(001) CuO₂ surface (space group P2₁/c), from the bulk band edges by ML-HSE06 hybrid DFT → VBM depth below vacuum 6.84 eV
(013) CuSn(PO₄)₂ surface (space group P2₁/m), from the bulk band edges by ML-r2SCAN meta-GGA → VBM depth below vacuum 7.85 eV
Sc₄ZnGa₅ (space group P4/m) by ML-r2SCAN meta-GGA → incompressibility 86 GPa
Pd(001) in contact with KMgF₃(110) (cubic perovskite type) by ML-r2SCAN+rVV10 with HSE06 band edges → electron barrier height 4.01 eV